71.5SiO2–11.7Y2O3–16.8HfO2 glass (mol%) by ML-r2SCAN+rVV10 (remark: a learned potential made the glass) → mass density (ρ) 3.9 g/cm3
HgCdZn2O4 (I-42m) by ML-r2SCAN, without spin-orbit coupling, over all directions → CBM effective mass 0.10 m_0
Mg4NiMoPb2O12 (P2_1/c, No. 14), temperature: 300 by ML-r2SCAN → r2SCAN-BTE orientationally averaged lattice thermal conductivity at 300 K in the isotopically pure limit 4 W/m-K
62.1SnO2–26.9Al2O3–11In2O3 glass (mol%) by ML-r2SCAN+rVV10 (remark: a learned potential made the glass) → modulus of elasticity 139 GPa
Sb (0001)/NbO (110) stack by ML-r2SCAN+rVV10 (remark: this method failed a lab check) → W_sep 1.8 J/m²
Ba8IrZn2 (P4/mmm, No. 123), (001) slab by ML-PBEsol → WF 2.5 eV
CsCuZrSe3 (Cmcm, No. 63) by ML-r2SCAN and r2SCAN+rVV10 → static dielectric constant 53
KIn3Se4 (I422, No. 97), (100) slab, from the bulk band edges by ML-HSE06 → ionization energy 5.8 eV
DyScN2 (R-3m) by ML-r2SCAN → formation energy -2.1 eV per atom
Ti2AlC (0001)/Y2SiO5 (20-1) Schottky contact by ML-r2SCAN+rVV10 with HSE06 band edges (remark: this method failed a lab check) → ΦBn 1.4 eV
Li3YBi2 (P-3m1, No. 164) by ML-r2SCAN → bulk modulus B0 41 GPa
LaCaON (Pmc2_1, No. 26) by ML-r2SCAN → CBM effective mass 0.5 m_0
amorphous Zr45Ti33P22 oxide by ML-r2SCAN with HSE06's shift (remark: a learned potential made the glass; this method failed a lab check) → predicted optical band gap (Tauc) 4.4 eV
Si71N13O9H7 glass (2.172 g/cm3) by ML-r2SCAN (remark: a learned potential made the glass) → total dielectric constant (electronic + ionic) 13
Ag2HfIn (Fm-3m, No. 225) by ML-PBEsol + SOC → resistivity ρ at 300 K 18 μΩ cm
Li3SbSe4 (I-42m) by ML-r2SCAN+rVV10 → bulk modulus B0 28 GPa
Yb6Th4Zn5Se20 (I-43m, No. 217), (100) slab by ML-r2SCAN+rVV10 → specific surface energy 0.8 J/m²
CaHgO2 (Pmn21) by ML-r2SCAN → static dielectric constant 10
interface of ZnS1−xTex (x = 0.8125) with Hg0.3125Zn0.6875S0.625Te0.375 (substrate: InP(110)) by ML-HSE06 + SOC (remark: this method failed a lab check) → electron barrier from the first layer into the second layer -1.0 eV
Ba9Si4O (I4/m, No. 87) by ML-r2SCAN (remark: without LO-TO splitting) → highest Γ-point phonon frequency 276 cm-1
crystalline Ag3Ta on amorphous Al2O3 with 2 O/nm² between them by ML-r2SCAN (remark: a learned potential made the glass; this method failed a lab check) → effective work function 4.4 eV
HgHf2S5 (Pmmn, No. 59), La_Hg center by an ML model of the study of a defect (r2SCAN, against HSE06's band edges) (remark: further charges may be stable) → ΔEf of the defect at midgap under optimal growth conditions for its formation 0.9 eV
half-Heusler LiMgAs, (100) slab by ML-r2SCAN+rVV10 → specific surface energy 1.0 J/m²
SrMo3Te3 (P6_3/m, No. 176), (11-20) slab by ML-r2SCAN+rVV10 → WF 3.7 eV